## amorphous SiO2/HfO2 with an oxide layer of Ta
ML-r²SCAN results
remark: a learned potential made the glass; this method failed a lab check; the HfO2 is largely crystalline
threshold voltage shift ΔVth: -0.220 V

## Ta₃Ga (P4₂/n, #86)
ML-r²SCAN results
shear modulus μ: 72 GPa

## V₃Ge/4H-SiC(0001) stack
ML-r²SCAN results
interface energy per unit area: 1.91 J/m²

## film of P-62m Pt₂Ge(10-10) on Fm-3m TbN(100)
ML-r2SCAN+rVV10 with HSE06 band edges results
remark: this method failed a lab check; 4f levels left out
n-type barrier height: -0.10 eV

## K₂Mg₂O₃ (I2₁3, #199)
ML-r2SCAN+rVV10 results
predicted Eg: 3.59 eV

## BaSrPF (R3m)
ML-r²SCAN results
remark: without LO-TO splitting
highest phonon wavenumber at q = 0 (without LO–TO splitting): 266 cm⁻¹

## cesium calcium tribromide (P6₃/mmc, #194), Brᵢ center
ML-HSE06 results
remark: further charges may be stable
charge-state transition level (1+/0) referenced to the VBM: 1.52 eV

## W₀.₅₆Bi₀.₂₃Y₀.₂₁O₀.₉₄N₀.₉₄ glass
ML-r²SCAN results
remark: a learned potential made the glass
εs: 20.8

## ReAlSi (I4mm, #107), (105) surface, from the bulk band edges
ML-HSE06 results
ionization potential: 4.44 eV

## Mn₂UPuN₈ (Cmmm, #65)
ML-HSE06 results
predicted Eg: 0.00 eV

## Sr₂AlSbO₆ (P3m1, #156)
ML-r2SCAN+U and HSE06 results
static k value: 16.8

## KAmGeS₄ (P2₁/c, #14), Hᵢ center
an ML model of the study of a defect (r2SCAN, against HSE06's band edges) results
remark: further charges may be stable
energy of formation of the defect with the Fermi energy at the gap centre, in the growth limit that favours it: 1.06 eV

## VNb₂C₂ (C2/c, #15)
ML-r2SCAN, quasi-harmonic to first order results
r2SCAN-calculated average linear thermal expansivity at T = 300 K: 5.0 ppm/°C

## ordered La₂Se₀.₅S₂.₅ (C2/m, #12), V_Se center
ML-r2SCAN with HSE06 band edges results
remark: further charges may be stable
charge-state transition level (1+/0) referenced to the VBM: 1.51 eV

## single-layer SnO/Al(110) interface
ML-r2SCAN+rVV10 with HSE06 band edges results
remark: this method failed a lab check
n-type barrier height: 1.63 eV

## Li₄ZnTeO₆ (C2, #5)
ML-r²SCAN results
static k value: 14.8

## AlV3O9 (C2/c), Zn on Al's site
ML-r2SCAN with HSE06 band edges results
remark: further charges may be stable
charge-state transition level (1+/0) referenced to the VBM: 0.69 eV

## MnCu₆Zn₂ (C2/m, #12), (20-1) surface
an ML model of the study of adsorption in HSE06+D4 (starting from r2SCAN's structures) results
E_ads(S) from HSE06+D4: -1.74 eV

## BaO–HfO₂ glass (51 mol% BaO, 49 mol% HfO₂)
ML-r²SCAN results
remark: a learned potential made the glass
εs: 15.3

## Co(0001)/KCl(110) (rock salt type)
ML-r2SCAN+rVV10 with HSE06 band edges results
n-type barrier height: 2.51 eV

## Fm-3m K₂O(111)/I-42d MgGeP₂(001) interface
ML-r2SCAN+rVV10 results
remark: this method failed a lab check
ideal work of separation (W_sep): 0.63 J/m²

## Ta₂O₅–Y₂O₃–SiO₂ glass (52.3 mol% Ta₂O₅, 31.2 mol% Y₂O₃, 16.5 mol% SiO₂)
ML-r2SCAN+rVV10 results
remark: a learned potential made the glass
formation energy per atom: -3.32 eV/atom

## ErNbS₄ (C2/c, #15)
ML-r²SCAN results
electronic dielectric permittivity εel (r2SCAN meta-GGA): 8.01

## CaNiO(WO₄) (P2₁2₁2₁, #19)
ML-r2SCAN+U results
conduction-band effective mass: 6.7 m_0